compound & space group & theory & remark & result \\
\hline
ErCu2BiS4 & R-3m & ML-HSE06 hybrid DFT & 4f levels left out & predicted band gap 1.68 eV \\
TbY2Cd2InO8 & C2/m & ML-r2SCAN+U & - & formation enthalpy -2.79 eV/atom \\